README: all listed values are machine-learned estimates of what the stated method would give and should not be cited as calculations or measurements. Some random noise has been added.

When the Nb_i defect at the interface of AuSn (relaxed from COD 1510301) on Si(001) (remark: an idealized interface) is treated with ML-predicted r2SCAN, the interface segregation energy (lowest-energy interface site minus semiconductor bulk site) is -2.4 eV.
Modelling a substitutional Be atom at the CuS2/Si(110) interface (remark: an idealized interface) with ML-predicted r2SCAN, one finds that the best-site segregation energy (interface minus semiconductor interior) is -0.59 eV.
Evaluating the segregation energy (minimum dopant energy over interface sites minus its energy within the semiconductor) for Ru2Si (Co2Si type) on Ge(110) with one C atom in place of a host Ge atom at the interface (remark: an idealized interface) with ML-predicted r2SCAN gives -0.5 eV.
For one B atom in an interstitial position at the interface that Si(001) forms with amorphous Ga0.7La0.3O1.5 (remark: an idealized interface; a learned potential made the glass), the segregation energy (energy change on moving the dopant from inside the semiconductor to its most stable interface site) expected from ML-predicted r2SCAN is about -3.1 eV.
The entry for substitutional C on the Ge site at the interface that Ge(001) forms with Pt (remark: an idealized interface) records the ML-predicted r2SCAN dopant segregation energy (best interface site relative to the semiconductor interior, negative if the interface is preferred) as about -0.96 eV.
Using ML-predicted r2SCAN, we find that the interface segregation energy for an interstitial Mo atom at the boundary between Ge(001) and a film of Hf (hcp) (remark: an idealized interface) is -3.73 eV.
When a substitutional In atom placed at the Lu5Si3-on-Ge(001) interface (remark: an idealized interface) is treated with ML-predicted r2SCAN, the dopant segregation energy (positive if the dopant prefers the semiconductor interior to every interface site) is about -1.2 eV.
The entry for substitutional Mg on the Si site at the interface that Si(111) forms with Zr2Si (remark: an idealized interface) records the ML-predicted r2SCAN interface segregation energy (referenced to the dopant inside the semiconductor, negative if the best interface site attracts it) as -2.7 eV.
Density functional theory with ML-predicted r2SCAN puts the interface segregation energy (lowest-energy interface site minus semiconductor bulk site) for B at an interstitial site at the buried interface of CaGe2 (CaSi2 type)-covered Si(111) (remark: an idealized interface) at about -1.4 eV.
We consider interstitial Na at the Mo3Si (A15)/SiGe(110) interface (remark: an idealized interface), for which the ML-predicted r2SCAN interfacial segregation energy is -1.2 eV.
At the ML-predicted r2SCAN level, the interface segregation energy for an interface between Sb and Si(110) containing one Se atom in place of a host Si atom (remark: an idealized interface) is -1.5 eV.
